* Na5Nd4Si4O16F (#82), Ga_Si center, in the growth that favours it most: ML-r2SCAN with HSE06 band edges (remark: further charges may be stable) formation energy with Fermi level in mid gap 0.13 eV